triclinic HfTiO4 (P-1, no. 2), F(O) center | ML-DFT-HSE06 (remark: further charges may be stable) | (1+/0) thermodynamic transition level above the valence band edge 3.87 eV
triclinic K6Sc8Al3Cr3Sb4O30 (P-1, no. 2), Cr(Sc) center | ML-DFT-HSE06 (remark: further charges may be stable) | (1+/0) thermodynamic transition level above the valence band edge 0.21 eV
GaAl2As3 (Cc), Mn on Al's site | ML-DFT-HSE06 (remark: further charges may be stable) | (1+/0) thermodynamic transition level above the valence band edge 0.01 eV
MgSc2S4 (Fd-3m), H on S's site | ML-DFT-HSE06 (remark: further charges may be stable) | (1+/0) thermodynamic transition level above the valence band edge 2.50 eV
orthorhombic CaSO4 (Cmcm, no. 63), Cl(O) center | ML-DD-RSH-CAM (remark: further charges may be stable) | (1+/0) thermodynamic transition level above the valence band edge 5.52 eV
orthorhombic Ba2BiVO6 (Cmc21, no. 36), La(Ba) center | ML-DFT-HSE06 (remark: further charges may be stable) | (1+/0) thermodynamic transition level above the valence band edge 3.07 eV
monoclinic Sr2InNbO6 (C2/m, no. 12), Nb(In) center | ML-r2SCAN with HSE06 band edges (remark: further charges may be stable) | (1+/0) thermodynamic transition level above the valence band edge 4.30 eV
KBH4 (P42/nmc), Ca on K's site | ML-r2SCAN with HSE06 band edges (remark: further charges may be stable) | (1+/0) thermodynamic transition level above the valence band edge 6.36 eV
orthorhombic HgZnS2 (Pmn21, no. 31), Al(Zn) center | ML-r2SCAN with HSE06 band edges (remark: further charges may be stable) | (1+/0) thermodynamic transition level above the valence band edge 1.48 eV
monoclinic GeAsSe (C2/m, no. 12), P(Se) center | ML-DD-RSH-CAM (remark: further charges may be stable) | (1+/0) thermodynamic transition level above the valence band edge 0.37 eV
orthorhombic Y3AlO6 (Cmc21, no. 36), Cl(O) center | ML-DFT-HSE06 (remark: further charges may be stable) | (1+/0) thermodynamic transition level above the valence band edge 5.23 eV
orthorhombic BaErCuS3 (Cmcm, no. 63), S(i) center | ML-DD-RSH-CAM (remark: further charges may be stable; 4f levels left out) | (1+/0) thermodynamic transition level above the valence band edge 0.48 eV